{"formula": "Co2NiIr3", "sg": "Cmmm, no. 65", "xc": "ML-DFT (r2SCAN)", "intraband plasma frequency [eV]": 4.84}
{"formula": "Zr2VGa2B3Pd5", "sg": "P4/mbm, no. 127", "xc": "ML-DFT (r2SCAN)", "intraband plasma frequency [eV]": 2.80}
{"formula": "VNi3Pt2", "sg": "Cmmm", "xc": "ML-DFT (r2SCAN)", "intraband plasma frequency [eV]": 3.70}
{"formula": "Ba4Fe3Ni5SnAu", "sg": "C2, no. 5", "xc": "ML-DFT (r2SCAN)", "intraband plasma frequency [eV]": 1.77}
{"formula": "ZrMoSi", "sg": "Pnma, no. 62", "xc": "ML-r²SCAN, from the Fermi surface", "average plasma frequency [eV]": 3.06}
{"formula": "ZrRh3", "sg": "R-3m", "xc": "ML-DFT (r2SCAN)", "intraband plasma frequency [eV]": 4.85}
{"formula": "Mg4Ag2Sn5", "sg": "P2/m, no. 10", "xc": "ML-DFT (r2SCAN)", "intraband plasma frequency [eV]": 6.45}
{"formula": "Hf3FeAu3Sn2", "sg": "P4122, no. 91", "xc": "ML-DFT (r2SCAN)", "intraband plasma frequency [eV]": 1.90}
{"formula": "VPdPt6", "sg": "P4/mmm, no. 123", "xc": "ML-DFT (r2SCAN)", "intraband plasma frequency [eV]": 4.68}
{"formula": "CaMn6Al3CrRu", "sg": "Cmmm, no. 65", "xc": "ML-DFT (r2SCAN)", "intraband plasma frequency [eV]": 2.36}
{"formula": "Y3CuB2", "sg": "Pmc21, no. 26", "xc": "ML-DFT (r2SCAN)", "intraband plasma frequency [eV]": 2.26}
{"formula": "La2Pd5Zn3", "sg": "Ibam, no. 72", "xc": "ML-DFT (r2SCAN)", "intraband plasma frequency [eV]": 3.11}
{"formula": "BeGa3Sn", "sg": "P-1, no. 2", "xc": "ML-DFT (r2SCAN)", "intraband plasma frequency [eV]": 6.93}
{"formula": "Sm2In3Sn3", "sg": "Pmmm, no. 47", "xc": "ML-r²SCAN+rVV10", "intraband plasma frequency [eV]": 6.10}
{"formula": "CaY2Te3", "sg": "P-3m1", "xc": "ML-r²SCAN+rVV10", "intraband plasma frequency [eV]": 3.28}
{"formula": "Ag4In5La", "sg": "C2/m, no. 12", "xc": "ML-DFT (r2SCAN)", "intraband plasma frequency [eV]": 4.67}